Learned estimates of DFT results for materials that may not exist:

Calculations on amorphous Ti41Sc34Ta25 oxide with ML-r2SCAN with HSE06's shift (remark: a learned potential made the glass; this method failed a lab check) yield a n(633 nm) of 2.236.

Calculations on PtNiLa2P2 (P-6m2) with ML-r²SCAN yield an imaginary dielectric function ε2 (interband only) at 1.25 eV of 17.7.

With ML-r²SCAN, we obtain for ordered AgInTe0.5S1.5 (C2) (T/K = 300) an upper cut-off frequency enclosing 90% of the integrated spectral thermal conductivity κ(ω) of 93 cm-1.

With ML-r²SCAN, we obtain for Mg5CuAu6 (Immm) an elastic constant C44 of 51.4 GPa.